Neural-network predictions for possibly hypothetical materials

YMg11Zn10Ga2Ru4 (P4/mmm), (113) surface
functional: ML-DFT-r2SCAN
surface energy σ: 1.21 J/m^2

Rh3Au2Se3S2Br5 (P-1), (11-1) surface
functional: ML-r²SCAN+rVV10
surface energy σ: 0.46 J/m^2

C2 Hf3 Si1 (P6_3/mmc), (10-11) surface plane
functional: ML-DFT-r2SCAN
surface energy σ: 2.30 J/m^2

BiLa3Se6 (Ia-3), (321) surface
functional: ML-DFT-r2SCAN
surface energy σ: 0.47 J/m^2

Rh1 Zr1 (P2_1/m), (001) surface plane
functional: ML-DFT-r2SCAN
surface energy σ: 1.76 J/m^2

CsNaCdSnTe4 (P-42c), (100) surface
functional: ML-r²SCAN+rVV10
surface energy σ: 0.29 J/m^2

Ru3 Ti1 (Pmmn), (010) surface plane
functional: ML-DFT-r2SCAN
surface energy σ: 2.51 J/m^2

Ca6 O8 Pt1 (Fm-3m), (110) surface plane
functional: ML-DFT-r2SCAN
surface energy σ: 1.51 J/m^2

H5 K3 Ni1 (P4/mbm), (110) surface plane
functional: ML-DFT-r2SCAN
surface energy σ: 0.29 J/m^2

As1 I2 Rb1 Sr2 (P6_3), (10-10) surface plane
functional: ML-DFT-r2SCAN
surface energy σ: 0.31 J/m^2

As1 Fe1 Ge3 Mg3 (Pm), (10-3) surface plane
functional: ML-DFT-r2SCAN
surface energy σ: 0.70 J/m^2

Ge1 O2 (P3_121), (10-11) surface plane
functional: ML-DFT-r2SCAN
surface energy σ: 1.09 J/m^2